CuMnF6 (space group C2/m, no. 12) / ML-r²SCAN+rVV10 / predicted E_gap: 0.6 eV